## TiTa2NbB4 (Pmm2), (110) slab
an ML model of the study of adsorption in HSE06+D4 (starting from r2SCAN+rVV10's structures) results
CO adsorption energy (HSE06+D4): -2.72 eV

## GdGaGe (Pnma), (101) surface
ML-RPBE results
RPBE ΔE_ads(*H): -0.28 eV